Surrogate-model predictions for known or invented materials (not first-principles results).

| crystal | theory | remark | result |
|---|---|---|---|
| rhombohedral RbNdO2(10-14) with a cubic ZnSe(110) overlayer | ML-r2SCAN+rVV10 with HSE06 band edges | 4f levels left out | valence band offset (ZnSe relative to RbNdO2) 0.46 eV |
| tetragonal Si3Ge(112) [diamond structure (110)] with a cubic TiPtSn(110) overlayer | ML-r2SCAN+rVV10 with HSE06 band edges | - | valence band offset (TiPtSn relative to Si3Ge) -0.12 eV |